Values estimated by a neural network for possibly hypothetical materials (not first-principles results)

ML-r²SCAN+rVV10 run on glassy Al2O3-HfO2-SiO2 (molar ratio 27.4:52.2:20.4) (remark: a learned potential made the glass) finished: Young's modulus = 135 GPa
ML-HSE06 run on orthorhombic La3SbO6 (space group Ibca) finished: estimated energy band gap = 3.30 eV
ML-r2SCAN run on hexagonal ZnCu (11-20) surface (space group P-6m2) finished: γ_surf = 1.35 J m⁻²
ML-r2SCAN run on monoclinic SnK2Br3F (space group Cc) finished: modulus of rigidity = 5.8 GPa
ML-r²SCAN+rVV10 run on glassy Al0.61Si0.39O0.81N0.59 (remark: a learned potential made the glass) finished: formation energy per atom (E_form) = -2.26 eV atom⁻¹
ML-HSE06 run on Cs5AgBi2 (space group R-3m), (0001) surface, from the bulk band edges finished: ionisation energy = 2.20 eV
ML-r²SCAN, quasi-harmonic to first order run on tetragonal Ni2B (space group I4/mcm) finished: mean linear thermal expansion coefficient at 300 K from r2SCAN = 10.0 ppm/°C
ML-r²SCAN, quasi-harmonic to first order run on orthorhombic Co9GeSi2 (space group Pmmn) finished: mean linear thermal expansion coefficient at 300 K from r2SCAN = 12.6 ppm/°C